Estimates, from a fitted model

# ML-estimated lattice constant c [Å]; ML-estimated volume per atom V₀ [Å³]; ML-estimated Young's modulus [gigapascals]; ML-estimated volume modulus [GPa]; ML-estimated Debye characteristic temperature [kelvins]
hexagonal holmium aluminum copper germanide (Ho3Al3CuGe2) (No. 189), 4.546 19.36 140 85 339
SrNi10.8B6Co1.2 (R-3m), 9.85 10.37 250 187 491
tetragonal gadolinium samarium manganese germanide (Gd0.58Sm0.42Mn2Ge2) (No. 139), 11.94 17.77 140 91 344
Sr2CuN2 (I4/mmm), 11.94 18.76 90 66 320
hexagonal zirconium iron germanide (Zr6FeGe2) (No. 189), 3.223 19.73 170 118 334
tetragonal Ga4ScPd2 intermetallic (No. 139), 7.63 16.17 140 117 322
SrBrCl (P4/nmm), 7.07 28.5 39 35.1 215
hexagonal Ca16Sn10Au3 intermetallic (No. 189), 8.37 28.5 66 46.4 247
KFe2F6 (P42nm), 8.40 13.99 69 59 358
rhombohedral LaMg2Co9 intermetallic (No. 166), 15.56 14.10 130 112 325
tetragonal LiMgBP2 (No. 139), 10.66 18.17 61 47.5 409
hexagonal titanium copper carbide (Ti2CuC) (No. 194), 12.46 12.84 180 147 464
tetragonal potassium iron bromide (K3FeBr6) (No. 88), 12.96 32.9 16 15.0 144
K3NbI8 (P63mc), 11.16 41.7 13 10.5 106
tetragonal Rb0.75Ag2.25Li2GaMo4O16 (No. 122), 9.86 14.29 58 56 296
tetragonal K3F5Pd (No. 127), 5.89 17.10 39 33.6 283